# Neural-network predictions for possibly hypothetical materials

[ML-r²SCAN+rVV10] germanium dichloride (GeCl2) (space group R-3m, #166): Debye sound velocity vD = 2.03 km s⁻¹
[ML-DFT (r2SCAN)] Nb2TaIr2CuRh2 (space group R-3m, #166): Debye sound velocity vD = 2.66 km s⁻¹
[ML-r²SCAN+U] CaZn2F6 (space group P-31m, #162): Debye sound velocity vD = 3.17 km s⁻¹
[ML-DFT (r2SCAN)] Ta3Fe4Ge9Mo2 (space group I4mm, #107): Debye sound velocity vD = 3.53 km s⁻¹
[ML-DFT (r2SCAN)] Co3Ti (space group R-3m, #166): Debye sound velocity vD = 3.07 km s⁻¹
[ML-DFT (r2SCAN)] La4IrGe2 (space group C2/m, #12): Debye sound velocity vD = 2.00 km s⁻¹
[ML-DFT (r2SCAN)] Mg4Sc4ZnIn3IrPt3 (space group R-3m): Debye sound velocity vD = 2.57 km s⁻¹
[ML-DFT (r2SCAN)] MgCoNiGa (space group F-43m, #216): Debye sound velocity vD = 3.63 km s⁻¹